Estimates for ideal, clean interfaces

Task: estimate the ML-predicted r2SCAN+rVV10 result for A15 Nb3Te(100) covered by tetragonal zirconium monosulfide (001).
Answer: work of separation per unit area 2.15 J/m²

Q: What does ML-predicted r2SCAN+rVV10 give for cubic sodium bromide (100) covered by kesterite Cu2ZnGeTe4(100)?
A: The work of separation per unit area is 0.17 J/m².